# Predictions of a model fitted to DFT for materials that may not exist (not simulated directly)

With ML-r2SCAN+rVV10, we obtain for C5H4SrN2O5 [P-1, triclinic] a CBM effective mass of 7.5 mₑ.

Calculations on Y3NbO7 [Cmcm, orthorhombic] with ML-DFT (r2SCAN) yield a CBM effective mass of 1.94 mₑ.

Calculations on C14H20AuNS [P2, monoclinic] with ML-hybrid DFT (HSE06) yield a predicted bandgap of 4.15 eV.

With ML-DFT (r2SCAN), we obtain for the Si15C13O4 (001) surface [I-4m2, tetragonal] (from the bulk band edges) an E_vac − E_VBM of 6.96 eV.

Calculations on Mg14MnVO16 [P4/mmm, tetragonal] with ML-r2SCAN+U yield a shear modulus of 128 GPa.

With ML-DFT (r2SCAN), we obtain for the amorphous SiO2/HfO2 interface modified by an oxide layer of 75 at.% Ce and 25 at.% Hg on a cation basis (remark: a learned potential made the glass; this method failed a lab check; the HfO2 is largely crystalline) a Vt shift of -0.558 V.

With ML-rev-vdW-DF2, we obtain for InOF [Pmmn] a formation enthalpy of -2.09 eV/atom.

With ML-r2SCAN+rVV10, we obtain for Mg2Sn (111) [Fm-3m] with an Al (110) [Fm-3m] overlayer (remark: this method failed a lab check) a work of separation of 0.97 J m-2.

Calculations on the (Sb_Zn + Zn_Sb) defect complex in YZnSbO [P4/nmm, tetragonal] (charge: 0) with ML-DFT (r2SCAN) yield a swap energy ΔE_swap for two nearby atoms of 3.45 eV.

Calculations on Hf-terminated HfB2 (0001) with an Ag (111) overlayer with ML-r2SCAN+rVV10 (remark: this method failed a lab check) yield a work of separation of 3.31 J m-2.

With ML-DFT (r2SCAN), we obtain for RaLa2BeTe5 [I4/mcm] a formation enthalpy of -1.57 eV/atom.

With ML-hybrid DFT (HSE06), we obtain for amorphous La57Se31Al12 oxide (remark: a learned potential made the glass) a predicted band gap including tail states of 4.76 eV.

With ML-DFT (r2SCAN), we obtain for the (213) surface of W2Be [I4/mcm] a γ_surf of 3.60 J m-2.

With ML-DFT (r2SCAN), we obtain for Ca2Ir3AuIn2 [P3m1, trigonal] a free-carrier plasma frequency of 3.64 eV.

Calculations on the Cl_Se defect in ScPSe3O [P-1, triclinic] with ML-r2SCAN+rVV10 with HSE06 band edges (remark: further charges may be stable) yield a (0/+1) CTL above the VBM of 1.22 eV.

Calculations on a film of largely disordered AlMg on amorphous ZrO2 with ML-DFT (r2SCAN) (remark: a learned potential made the glass) yield an unrelaxed work of adhesion of 2.41 J m-2.

With an ML model of a dielectric-dependent hybrid + spin-orbit coupling, we obtain for the BiScO3–KTaxNb1−xO3 (x = 0.5) heterointerface, (001) orientation, at the in-plane lattice constant of PbTiO3 (remark: this method failed a lab check) a ΔEc (KTa0.5Nb0.5O3 relative to BiScO3) of -1.11 eV.

Calculations on the Ti9Se2 (010) [Pbam]/BaMg2Bi2 (0001) [P-3m1] interface with ML-r2SCAN+rVV10 with HSE06 band edges (remark: this method failed a lab check) yield a φBn of 0.29 eV.

Calculations on a dilute Pd solute in Sn [Fm-3m] with ML-DFT (r2SCAN) yield a ΔH_sol (elemental solute reference) of -0.44 eV.

With ML-DFT (r2SCAN), we obtain for the (110) surface of Mg5Zn2 [Ibam] a work function Φ of 3.78 eV.

With ML-hybrid DFT (HSE06), we obtain for the La2ZnO4 (010) surface [Cmce, orthorhombic] (from the bulk band edges) an E_vac − E_VBM of 4.43 eV.

Calculations on Ba2InO3F [P4/nmm, tetragonal] with ML-DFT (r2SCAN) yield an effective mass of a hole (m*h) of 0.87 mₑ.

With ML-DFT (r2SCAN), we obtain for the NaAg7Cr8Hf8Se32 (010) surface [Fmm2, orthorhombic] an E_vac − E_VBM of 5.30 eV.

Calculations on an AgZn contact to 6H-SiC (000-1) with ML-DFT (r2SCAN) yield an interface energy of 1.83 J m-2.

Calculations on amorphous W42Te41Se17 with ML-r2SCAN+rVV10 (remark: a learned potential made the glass) yield a mass density of 9.05 g/cm3.

With ML-r2SCAN+rVV10, we obtain for PtBi5 [Cm] a shear modulus of 14.3 GPa.

Calculations on FeAsTe [Pnna, orthorhombic] with ML-r2SCAN+rVV10 yield a bulk modulus of 110 GPa.

Calculations on Ca migration by the vacancy mechanism in CaSiN2 [Pna21] (charge: 2, path: the easiest) with ML-r2SCAN on a learned potential's paths yield a diffusion energy barrier of 0.93 eV.

With ML-r2SCAN+rVV10, we obtain for the AlAsS4 (211) surface [P-42c, tetragonal] (from the bulk band edges) an E_vac − E_VBM of 6.57 eV.

With ML-DD-RSH-CAM, we obtain for Ru on Mg's site in MgCN2 [R-3m] (remark: further charges may be stable) an acceptor ionization energy (-1/0) of 5.09 eV.

Calculations on a solid solution of potassium in gold at a temperature of 850 K with ML-DFT (r2SCAN) yield a ΔG_seg at grain boundaries of -0.91 eV.

Calculations on YRh2Cu3 [P6/mmm, hexagonal] with ML-DFT (PBEsol) yield a predicted bandgap of 0.00 eV.